This document contains no calculations or measurements, only machine-learned estimates of what each named method would give. Some random noise has been added.

Modelling a complex of substitutional Re on the Ge site and Ru on the Ge sublattice at nearest-neighbour separation in germanium with ML-predicted HSE06, one finds that the association energy (energy released on pairing, with all species neutral) is about 1.11 eV.
Result for Re occupying one Si site adjacent to one Al atom in an interstitial position in 3C-SiC (remark: all defects neutral), ML-predicted HSE06 level, defect-pair binding energy: 2.0 eV.
The table lists the ML-predicted r2SCAN interface segregation energy (referenced to the dopant inside the semiconductor, negative if the best interface site attracts it) for Ge at a site normally held by Si sitting between the Pd5B2 film and the Si(111) surface (remark: an idealized interface) as -0.1 eV.
The predicted pair binding strength (energy by which the neutral pair lies below its separate neutral constituents) for the Co interstitial as a nearest neighbour of the Zr_i defect in rhombohedral LaAlO3, using ML-predicted HSE06, is 0.92 eV.
If you need the binding energy (drop in energy from two distant neutral defects to one neutral pair) for monolayer WS2 containing a single B adatom and a single W vacancy as nearest neighbours, ML-predicted HSE06 gives 4.8 eV.
Modelling the nearest-neighbour configuration of B on the Hf sublattice and the Co interstitial in polar orthorhombic HfO2 (remark: all defects neutral) with ML-predicted HSE06, one finds that the defect-pair binding energy is 5.98 eV.
ML-predicted HSE06 overall cluster binding energy (all species neutral, positive when more stable than the fully separated parts) for a vacancy whose nearest neighbours include three As in Ge (Fd-3m): 4.4 eV.
For H substituting for Si as a nearest neighbour of an interstitial Ag atom in SiGe, ordered as zinc blende (the real alloy is random), the ML-predicted HSE06 defect-pair binding energy (all species neutral, positive for attraction) is 2.64 eV.
